Q: What does ML-r2SCAN with hybrid band edges give for amorphous Ta₀.₆Ge₀.₄O₂.₃ in contact with ML molybdenum disulfide (remark: a learned potential made the glass; this method failed a lab check)?
A: The electron barrier is 1.30 eV.

Task: estimate the ML-r2SCAN with hybrid band edges result for amorphous Sn₀.₉Lu₀.₁O₁.₉₅ in contact with silicon (remark: a learned potential made the glass; this method failed a lab check).
Answer: electron barrier -1.28 eV

Task: estimate the ML-r2SCAN with hybrid band edges result for amorphous Al₀.₇Zr₀.₃O₁.₂N₀.₃ in contact with ML tungsten disulfide (remark: a learned potential made the glass; this method failed a lab check).
Answer: electron barrier 1.55 eV

Q: What does ML-r2SCAN with hybrid band edges give for amorphous Hf₀.₉Ta₀.₁O₁.₄₉N₀.₃₇ in contact with silicon (remark: a learned potential made the glass; this method failed a lab check)?
A: The electron barrier is 1.04 eV.

Task: estimate the ML-r2SCAN with hybrid band edges result for amorphous Si₀.₇B₀.₃O₁.₁₃Zn₀.₄₈ in contact with gallium nitride (remark: a learned potential made the glass; this method failed a lab check).
Answer: electron barrier 2.66 eV

Task: estimate the ML-r2SCAN with hybrid band edges result for amorphous AlLuO3 on monolayer MoS2 (remark: a learned potential made the glass; this method failed a lab check).
Answer: electron barrier 2.93 eV

Task: estimate the ML-r2SCAN with hybrid band edges result for amorphous Zn₀.₈Zr₀.₂O₁.₆ in contact with gallium nitride (remark: a learned potential made the glass; this method failed a lab check).
Answer: electron barrier 0.32 eV

Q: What does ML-r2SCAN with hybrid band edges give for amorphous Sn0.6Si0.4O1.22N0.52 on 4H-SiC (remark: a learned potential made the glass; this method failed a lab check)?
A: The electron barrier is -0.68 eV.

Task: estimate the ML-r2SCAN with hybrid band edges result for amorphous Hf0.8Mg0.2O1.1N0.47 on 4H-SiC (remark: a learned potential made the glass; this method failed a lab check).
Answer: electron barrier 0.22 eV

Task: estimate the ML-r2SCAN with hybrid band edges result for amorphous Zr₀.₆Si₀.₄O₁.₇₁N₀.₁₉ in contact with gallium arsenide (remark: a learned potential made the glass; this method failed a lab check).
Answer: electron barrier 1.94 eV

Task: estimate the ML-r2SCAN with hybrid band edges result for amorphous Ti₀.₆Sn₀.₄O₂ in contact with ML tungsten diselenide (remark: a learned potential made the glass; this method failed a lab check).
Answer: electron barrier -0.45 eV

Q: What does ML-r2SCAN with hybrid band edges give for amorphous Ga0.5Ge0.5O0.7P0.7 on GaSb (remark: a learned potential made the glass; this method failed a lab check)?
A: The electron barrier is 1.17 eV.